{"compound": "GaYO₃", "space_group": "P2₁/m, #11", "method": "ML-r²SCAN", "shear modulus μ [GPa]": 59}
{"compound": "Sm₁₂Y₄GaSi₄P₃", "space_group": "P4/mcc, #124", "method": "ML-r²SCAN", "electron-phonon resistivity at 300 K [μΩ cm]": 172}
{"compound": "melt-quenched amorphous Al₀.₇₂B₀.₂₈O₁.₁₈₆N₀.₂₀₉", "method": "ML-r²SCAN", "remark": "a learned potential made the glass", "static relative permittivity εr": 7.5}
{"compound": "CsAcTeSe", "space_group": "P-1", "method": "ML-r2SCAN+rVV10", "effective hole mass [m_0]": 1.34}
{"compound": "Sr₃SnS₄", "space_group": "R-3m, #166", "method": "ML-HSE06 with spin-orbit coupling", "predicted Eg [eV]": 2.21}
{"compound": "cubic RbF(100) on cubic BaMoO₃(100)", "method": "ML-r2SCAN+rVV10", "remark": "this method failed a lab check", "work of separation (WoS) [J/m²]": 1.62}
{"compound": "(100) Li₂Ga₃SbO₈ surface", "space_group": "P4₃32, #212", "method": "ML-r²SCAN", "ionization potential (IP) [eV]": 6.30}
{"compound": "ZnS", "space_group": "F-43m, #216", "system": "Li_Zn", "method": "ML-HSE06", "remark": "further charges may be stable", "(0/-1) defect level above the top of the valence band [eV]": 0.18}
{"compound": "Cu2CoWO5", "space_group": "C2/c", "method": "ML-r2SCAN+U", "predicted Eg [eV]": 1.38}
{"compound": "Fm-3m Al(100) on Pm-3m Ni3NF3(100)", "method": "ML-r2SCAN+rVV10 with HSE06 band edges", "remark": "this method failed a lab check", "Schottky barrier to the conduction band [eV]": 1.55}
{"compound": "Hf₀.₉₄Ge₀.₀₆OxNy glass (N/(N+O) = 0.07)", "method": "ML-r2SCAN+rVV10", "remark": "a learned potential made the glass", "energy of formation [eV per atom]": -3.47}
{"compound": "(116) Pd₃Tl surface", "space_group": "I4/mmm, #139", "method": "ML-r²SCAN", "specific surface energy [J/m²]": 1.22}
{"compound": "NiTi2O5", "space_group": "Cmcm", "method": "ML-HSE06, on the structure from r2SCAN", "electronic contribution to the relative permittivity at the HSE06 level": 4.88}
{"compound": "NaAcSiSe₄", "space_group": "P2₁/m, #11", "method": "ML-HSE06+D3", "E_f [eV per atom]": -1.39}
{"compound": "LiInAl4S8", "space_group": "F-43m", "system": "(110) surface, from the bulk band edges", "method": "ML-r2SCAN+rVV10", "ionization potential (IP) [eV]": 6.80}
{"compound": "Li₃BiSe₄", "space_group": "C2/m, #12", "system": "neutral V_Li, Li-rich", "method": "ML-r2SCAN+rVV10", "defect formation enthalpy ΔHf [eV]": 2.87}